Rough figures, taken from calculations and perturbed at random.

The approximate DFT-HSE06 result for the pair binding energy (neutral pair from neutral constituents, energy released on pairing) of In on Ge's site next to a vacancy of Ge in diamond-cubic Ge (Fd-3m) is 1.68 eV.
Using approximate DFT-HSE06, we find that the interface segregation energy with respect to a bulk-like site in In₀.₅Ga₀.₅P for Al in place of Ga or In at the interface of In0.5Ga0.5P on GaAs(001) (1.56×10¹⁴ per cm²) is about 0.13 eV.
If you need the electron barrier from ThS₂ into Si for a Si (100)/ThS₂ (100) stack, approximate r2SCAN+rVV10 with HSE06 band edges gives 0.57 eV.
Approximate PBE0 puts the metastable (2-/-) defect level above the top of the valence band for Si vacancy in alpha-quartz SiO2 (P3221) (remark: the host may rearrange around v_Si(-2)) at 4.67 eV.
Checked the approximate DFT-HSE06 substitutional impurity energy in the bulk of the silicon, referenced to the principal interfacial site for the Si₀.₅Ge₀.₅/Si(001) heterojunction with In on an interfacial Ge or Si site (1.69×10¹⁴ per cm²) (remark: the alloy is an ordered stand-in) and got about 0.4 eV.
Going by approximate DFT-r2SCAN, the migration barrier for 3D percolation for zirconium-vacancy-assisted migration of zirconium-site vanadium in rock-salt ZrN (remark: The lowest form has the vacancy as far from the guest as the definition allows, so they may repel, and be kept together only by the definition) should be about 4.33 eV.
Q: What is the approximate DFT-r2SCAN upper limit of the migration energy for three-dimensional diffusion for interstitial indium (Inᵢ) diffusion in rhombohedral YOF (1+ charge state)? A: 2.6 eV.
Using approximate DFT-r2SCAN, we find that the segregation energy from bulk Si for the Si₀.₇₅Ge₀.₂₅/Si(110) heterojunction with Te on an interfacial Ge or Si site (0.6×10¹⁴ per cm²) (remark: the alloy is an ordered stand-in) is -0.08 eV.
In this work, the highest saddle-point energy for solute jumps for copper-vacancy-assisted migration of copper-site zinc in fcc Cu at the approximate DFT-r2SCAN level is 0.67 eV.
Density functional theory with approximate DFT-HSE06 puts the pair binding energy (neutral pair from neutral constituents, energy released on pairing) for a pair made of a substitutional nitrogen impurity and a substitutional arsenic impurity in diamond-cubic Ge (No. 227) at 1.92 eV.
